Surrogate-model predictions

ML-estimated DFT-HSE06 run on anatase (titanium dioxide), La_Ti-W_Ti finished: pair binding energy (energy cost of separating the pair) for neutral defects = 2.65 eV
ML-estimated DFT-r2SCAN run on diamond-cubic carbon, Si–vacancy pair moving on the C sublattice, 1+ charge state finished: migration barrier = 7.47 eV
surrogate DFT-r2SCAN run on zircon-type hafnium silicate, Mn_i diffusion, 3+ charge state finished: migration barrier = 0.67 eV
estimated DFT-HSE06 run on quartz (silica) in P3221, Nb_Si-Sn_Si finished: pair binding energy (energy cost of separating the pair) for Nb_Si⁻¹ + Sn_Si⁰ -> (Nb_Si-Sn_Si)⁻¹ = 0.94 eV
ML-predicted DFT-HSE06 run on hexagonal La2O3 in P-3m1, Si on La's site next to interstitial H finished: pair binding energy (energy cost of separating the pair) for EF = Ev + Eg/2 = 0.67 eV
estimated DFT-HSE06 run on zinc-blende indium phosphide in F-43m, Cu_i-H_i (remark: shallow levels aren't counted) finished: charge-state transition level (0/+2) referenced to the VBM = 0.8 eV
ML-estimated DFT-HSE06 run on monoclinic gallium(III) oxide, Cl_O-Te_O (remark: shallow levels aren't counted) finished: charge-state transition level (+3/+5) referenced to the VBM = 0.62 eV
ML-DFT-HSE06 run on monoclinic ZrO2 in P21/c, I on O's site next to interstitial Ni finished: pair binding energy (energy cost of separating the pair) for I_O⁺¹ + Ni_i⁺² -> (I_O-Ni_i)⁺³ = 0.03 eV